Formula, Symmetry, System, Functional, Remark, Result
Ni7Ir2Cu2, P-1, -, ML-hybrid DFT (HSE06), -, predicted band gap 0.00 eV
CdZnSiO4, P3m1, -, ML-DFT (r2SCAN), -, electronic permittivity 3.21
PbTiO3(100) (P4mm)/HfN(100) (Fm-3m) junction, -, -, ML-r2SCAN+rVV10, this method failed a lab check, work of separation 2.70 J/m²
Tb2PdO4(111), Cmce, -, ML-DFT (r2SCAN), 4f levels left out, ionization energy 5.07 eV
Hf2MgZn2Ge4O15, P-1, -, ML-hybrid DFT (HSE06), -, predicted band gap 4.86 eV
HgBe2Se3, P21/c, -, ML-r2SCAN+rVV10, -, bulk modulus 61 GPa
BaO, Fm-3m, -, ML-HSEsol, -, electronic permittivity 3.73
Zn5CN2, I-4m2, "neutral Zn vacancy (V_{Zn}), Zn-rich regime", ML-DFT (r2SCAN), -, formation energy 0.69 eV